# Machine-learning estimates for known or invented materials (not simulated directly)

When tetragonal ZrTcO4 (I4_1md) is calculated with ML-DFT (r2SCAN), the bulk elastic modulus is 227 GPa.

We ran ML-DFT (r2SCAN) on the (010) surface of NBi (Cmcm) and found that its E_vac − EF is 3.73 eV.

When the (001) surface of Y2O3 (P21/m) is calculated with ML-r²SCAN+rVV10, the valence band maximum below the vacuum level is 6.32 eV.

When monoclinic RbHfO(NO3)3 (P2_1) is calculated with ML-r²SCAN+rVV10 (remark: without LO-TO splitting), the highest optical phonon frequency at Γ is 1585 cm⁻¹.

We ran ML-r²SCAN with HSE06 band edges on a hydrogen-site vacancy in triclinic CsCa(N3)3·H2O (P-1) (remark: further charges may be stable) and found that its (0/1−) defect level above the top of the valence band is 2.02 eV.

When the TiSe2(0001)/In6S7(001) interface is calculated with ML-r²SCAN+rVV10 with HSE06 band edges (remark: this method failed a lab check), the n-type Schottky barrier is 0.57 eV.

We ran ML-DFT (r2SCAN) on the (11-20) surface of ZrTi7GaGe2 (R3m) and found that its E_vac − EF is 3.80 eV.

We ran ML-r²SCAN+rVV10 on a neutral boron-site vacancy in triclinic AlInGa3B3Sb8 (P1) (B-rich) and found that its defect formation enthalpy ΔHf is 1.27 eV.

When the junction between Ge1−xSnx (x = 0.0625) and AlAs1−xSbx (x = 0.375), strained to In0.5Al0.5P (001) is calculated with ML-HSE06 + spin-orbit coupling (remark: this method failed a lab check), the CBO (AlAs0.625Sb0.375 − Ge0.9375Sn0.0625) is 0.05 eV.

When rhombohedral Hf4Bi2N3 (R-3m) is calculated with ML-DFT (r2SCAN), the shear modulus G is 31.2 GPa.

When the MoC(10-11)/AgAlS2(101) interface is calculated with ML-r²SCAN+rVV10 with HSE06 band edges (remark: this method failed a lab check), the n-type Schottky barrier is 1.34 eV.

We ran ML-r²SCAN+rVV10 with HSE06 band edges on the NbAs(001)/GeSe(100) interface (remark: this method failed a lab check) and found that its n-type Schottky barrier is 0.32 eV.

When Ba9ZrGe3MoN2O14 (P21) is calculated with ML-DFT (r2SCAN), the shear modulus G is 38.4 GPa.

We ran ML-r²SCANh on monoclinic Li2RuNbO6 (P2/c) and found that its static dielectric constant ε0 is 35.7.

We ran ML-hybrid DFT (HSE06) on aluminum on the zinc site in rhombohedral ZnGeO3 (R-3) (remark: further charges may be stable) and found that its (1+/0) defect level above the top of the valence band is 4.50 eV.

When a-Ge21Te61Se18 (at.%) is calculated with ML-r²SCAN+D3 (remark: a learned potential made the glass), the formation energy E_f is 0.02 eV/atom.